Values estimated by a neural network for known or invented materials

crystal  space group  method  surface energy [J/m²]
B4 Mg1 Nb1(10-11) surface  #191  ML-PBEsol  2.66
Al1 N1 Ti1(120) surface  #31  ML-r²SCAN  1.73
In3 P1 Sb8 Te8(011) surface  #71  ML-RPBE  0.04
Hf1 N1 Zr1(001) surface  #129  ML-r²SCAN  1.86
Al1 Cr1 Pd6(010) surface  #65  ML-r²SCAN  1.60
Cu2 Zn9 Zr3(130) surface  #71  ML-r²SCAN  1.65
potassium diselenide(10-10) surface  #189  ML-r2SCAN+rVV10  0.40
Bi1 I5 K2 O15(110) surface  #39  ML-r²SCAN  0.35